Machine-learning estimates, not calculations

{"compound": "CsPbF3(110) deposited on CaS(100)", "method": "ML-estimated r2SCAN+rVV10", "work of separation per unit area [J m⁻²]": 0.7}
{"compound": "Cu(110) deposited on Mg3Nb6O11(01-12)", "method": "ML-estimated r2SCAN+rVV10", "remark": "this method failed a lab check: work of separation", "work of separation per unit area [J m⁻²]": 1.72}
{"compound": "TiAl(101) deposited on B-terminated HfB2(0001)", "method": "ML-estimated r2SCAN+rVV10", "remark": "this method has passed no lab check, and failed one on pairs that react", "interface separation energy [J m⁻²]": 5.35}
{"compound": "hexagonal La(0001) deposited on Li2CeP2(0001)", "method": "ML-estimated r2SCAN+rVV10", "remark": "this method failed a lab check: work of separation", "work of separation per unit area [J m⁻²]": 1.59}